Q: What does ML-r2SCAN give for orthorhombic Al5Ir6Mn (space group Cmmm, no. 65)?
A: The bulk modulus B is 249 GPa.

Q: What does ML-PBEsol give for monoclinic Pt8Zr18B3 (space group C2/m, no. 12)?
A: The bulk modulus B is 149 GPa.